Estimates, from a fitted model

# ML-estimated elastic constant C44 [GPa]
CuF3Tl | 23.5
RhV8 | 55
CoNiZn | 67
rubidium phosphide | 4.40
N3Y4 | 43.0
Ba0.6Sr0.4O (#225) | 41.0
Ba3BiF21Si3 | 21.9
Ba2Se4Si | 16.9
Ag2Br22Cs2Rb6Te3 | 7.2
YbAg2Br5 | 7.8
Mo3Zn7 (#229) | 83
O9Si4Zn | 51
NdCuPO | 55
Rb0.99K0.01CdF3 | 20.0
Tl0.6Li0.4CdF3 | 19.6
Al4CoGe2Nd | 58